Every entry in this file is a machine-learned estimate of what the listed functional would return, not a calculated or measured result. Some random noise has been added.

We consider Bi(0001) on HfO2(110) (polar orthorhombic hafnia type) with 4.8e14 carbon atoms per square centimetre between them (remark: not checked against measurements), for which the ML-estimated DFT (r2SCAN) relaxed separation energy per unit area is 0.0 J/m².
Using ML-estimated r2SCAN+rVV10, we find that the relaxed work of separation (cost per unit area of detaching the film, with the impurity on the more favourable face) for the Nb(110)/A-type sesquioxide-structured La2O3(0001) stack with an amount of manganese equivalent to 1/4 ML between the layers (remark: this method failed a lab check: a work of adhesion's change between two substrates) is about 1.82 J/m².
If ML-estimated hybrid DFT (HSE06) is used for a complex of a substitutional vanadium atom and a substitutional vanadium atom in diamond-cubic Ge (Fd-3m), the resulting binding energy (neutral pair from neutral constituents, isolated defects minus complex) is 1.72 eV.
ML-estimated hybrid DFT (HSE06) | the Mo_C–Cu_i complex in carbon (#227) | association energy for neutral defects (energy cost of separating the pair) | 4.68 eV
With exchange and correlation described by ML-estimated DFT (r2SCAN), the dopant segregation energy (positive if the dopant prefers the semiconductor interior to every interface site) for an interface between HfSi and SiGe(110) containing aluminum occupying one Si site (remark: an idealized interface) is -0.55 eV.
For the complex binding energy (isolated defects minus complex) for neutral pair from neutral constituents of interstitial Au next to interstitial W in zinc-blende SiGe (F-43m, an ordered alloy), ML-estimated hybrid DFT (HSE06) yields about 1.13 eV.
[ML-estimated hybrid DFT (HSE06)] The binding energy of the complex for neutral pair from neutral constituents (energy released on pairing) for V(Sb)–Zr(Ga) in zinc blende gallium(III) antimonide is 2.2 eV.
Based on ML-estimated r2SCAN+rVV10, the work of separation (relaxed, with the impurity staying on whichever surface gives the lower energy) for Li(110) deposited over carbon at a dose of 3.0e14 cm^-2 on wurtzite-structured ZnO(10-10) (remark: this method failed a lab check: a work of adhesion's change between two substrates) is estimated at about 1.89 J/m².
Evaluating the relaxed interfacial work of separation for Ag(111) on Hf-terminated aluminium diboride-structured HfB2(0001) with 1.0e15 chlorine atoms per square centimetre trapped beneath the film (remark: not checked against measurements) with ML-estimated DFT (r2SCAN) gives 0.0 J/m².
